Surrogate-model predictions for real and hypothetical materials (not simulated directly):

## glassy SiO2-P2O5-Al2O3 (21.2 mol% P2O5 and 7.1 mol% Al2O3, balance SiO2)
ML-r2SCAN meta-GGA results
remark: a learned potential made the glass
static dielectric constant ε0: 4.15